ML-r²SCAN with HSE06 band edges predicts that a Pt self-interstitial in orthorhombic Ac2PtS5 (Pbam) (at the chemical potential limit most favorable to the defect) (remark: further charges may be stable) has a defect formation energy at mid-gap of 1.26 eV.

ML-r²SCAN+U and HSE06 predicts that monoclinic NiSr2F6 (C2/c) has an optical permittivity ε_opt of 2.23.

ML-r2SCAN gives CrNi4Cu (P4/mmm) a K_0 of 193 GPa.

ML-r²SCAN+rVV10 predicts that the (110) surface plane of monoclinic PbSe2 (lead diselenide) (C2/m) (from the bulk band edges) has an ionisation energy of 5.20 eV.